ML estimates for real and hypothetical materials.

Calculations on the monoclinic Hf2TiC2(010) surface (space group C2/c, #15) with ML-r²SCAN yield a work function of 3.27 eV.

With ML-r²SCAN, we obtain for the hexagonal Sr2LaGe6(11-20) surface (space group P6/mmm, #191) a work function of 3.60 eV.

With ML-r²SCAN, we obtain for the orthorhombic Ta3GaB3(170) surface (space group Cmcm, #63) a work function of 4.45 eV.

With ML-r²SCAN, we obtain for the tetragonal BaY2In3(001) surface (space group P4/mmm, #123) a work function of 1.96 eV.

Calculations on the monoclinic Ni2GeSi(20-1) surface (space group P21/m, #11) with ML-r2SCAN+rVV10 yield a work function of 4.83 eV.

With ML-r²SCAN, we obtain for the tetragonal KAg2Al(112) surface (space group I4/mmm, #139) a work function of 2.81 eV.

With ML-r²SCAN, we obtain for the cubic Ga3In(100) surface (space group Pm-3m, #221) a work function of 4.17 eV.

Calculations on the trigonal Ti4Ge2C3(01-13) surface (space group P-3m1, #164) with ML-r²SCAN yield a work function of 4.02 eV.